Surrogate-model predictions

Formula  Symmetry  System  Functional  Remark  Result
HfO2  Pca21  niobium at a hafnium site paired with a manganese atom at an interstitial site  ML-HSE06  -  binding energy (positive if they attract) (Nb_Hf(+1) + Mn_i(+2) → Nb_Hf–Mn_i(+3)) -0.05 eV
4H-SiC  P63mc  nearest-neighbour pair of Au on the C sublattice and As occupying one Si site  ML-predicted HSE06  -  association energy for As_Si(+1) + Au_C(-1) → As_Si–Au_C(0) 1.35 eV
α-Al2O3  -  Ca on Al's site next to interstitial F  ML-estimated HSE06  shallow levels aren't counted  -1/-2 thermodynamic level (from VBM) 2.47 eV
diamond cubic Si  -  interstitial Fe next to interstitial N  ML-HSE06  shallow levels aren't counted  ε(+1/0) above the valence band maximum 0.55 eV